These calculated values have been blurred a little, so none is exact

2H-WS2 [#194], N–C complex (N_S–C_S) by approximate HSE06 (remark: C_S–N_S(-2) has its parts in two layers) => trap level E_t − E_v (-/2-) 0.65 eV
4H-SiC [#186], S–C complex (S_C–C_Si) by approximate HSE06 (remark: C_Si–S_C(+2) can rearrange into a lower defect; C_Si–S_C can rearrange into a lower defect) => trap level E_t − E_v (2+/+) 0.95 eV